The following values are all machine-learning estimates of the named functional's results, rather than calculations or measurements. Some random noise has been added.

For HfSiO4(101) coated with Cu(001), with chromium impurities at 6.9e14 cm⁻² at the boundary (remark: not checked against measurements), we find the ML-predicted r2SCAN relaxed interfacial work of separation to be 1.8 J/m^2.
Applied to a single bismuth atom replacing Se in the first coordination shell of an added molybdenum atom on top of the layer in 1L WSe2 (remark: all defects neutral), ML-predicted HSE06 gives the pairwise binding energy as 1.4 eV.
ML-predicted HSE06 binding energy (positive if they attract) (between neutral defects) for V_Si-Ag_i in Si: about 4.2 eV.
For a complex of a Nb interstitial and a vanadium atom occupying a Cd lattice site in zinc-blende cadmium(II) telluride (F$\bar{4}$3m), ML-predicted HSE06 gives the binding energy E$_{b}$ (neutral defects, energy released on pairing) as about 2.5 eV.
If you need the complex binding energy (energy cost of separating the pair) for neutral defects for a pair made of Si-site Zn and Si-site Sb in zinc-blende SiGe (ordered alloy phase), ML-predicted HSE06 gives 1.2 eV.
For a layer of Al3Sc(111) on a substrate of WSi-terminated W5Si3(110) with a sheet density of 9.0e14 chlorine atoms per cm² sandwiched between them (remark: this method has passed no lab check, and failed one on pairs that react), the interfacial work of separation (both surfaces relaxed, impurity retained by the one that binds it more strongly) expected from ML-predicted r2SCAN+rVV10 is 0.87 J/m^2.
We report the ML-predicted HSE06 pairing energy (neutral defects, energy released on pairing) for Cd on Al's site next to interstitial Cl in theta-Al2O3 (C2/m) as 1.8 eV.
